ML-r2SCAN gives a (100)-oriented Co2PdPt surface [P4mm, #99] a WF of 4.6 eV.
ML-r2SCAN gives Cu in dilute solid solution in zirconium [P63/mmc, #194] a solution enthalpy referenced to the pure solute element of 0.6 eV.
ML-r2SCAN gives a film of Mo2B on InGaAs2 (001) a γ_int of 1.5 J/m².
ML-r2SCAN+rVV10 predicts that a (111)-oriented LiAgTe2 surface [I-42d, #122] (from the bulk band edges) has an ionization energy of 5.2 eV.
ML-r2SCAN, quasi-harmonic to first order gives Sc4TiN4 [R-3m, #166] an αV/3 at 300 K (r2SCAN) of 7 ×10⁻⁶ K⁻¹.
ML-r2SCAN+rVV10 predicts that Rb2PbZnS4 [I-42m, #121] has an electron band mass of 0.5 m0.
ML-RPBE predicts that a (110)-oriented Ru2SiAl surface [Fm-3m, #225] has a RPBE-calculated hydrogen adsorption energy ΔE_H* of -0.4 eV.
ML-r2SCAN, quasi-harmonic to first order predicts that Ti2Ir2Ag [Cmcm, #63] has an αV/3 at 300 K (r2SCAN) of 9 ×10⁻⁶ K⁻¹.
ML-r2SCAN+rVV10 with HSE06 band edges gives Re (0001) deposited on CaTiO3 (001) an n-type Schottky barrier of 0.2 eV.
ML-r2SCAN+rVV10 predicts that amorphous Ta33Ti31La28W8 oxide (remark: a learned potential made the glass) has a mass per unit volume of 6.3 g cm⁻³.
ML-r2SCAN+U gives Pr16Co7NiGe8O48 [P21/c, #14] (remark: without LO-TO splitting) an ω_max(Γ) of 728 cm^-1.
ML-r2SCAN+rVV10 with HSE06 band edges gives La2O2Te (102) [I4/mmm] on top of Ge (111) [Fd-3m] a barrier height for holes going from the film to the substrate of -0.7 eV.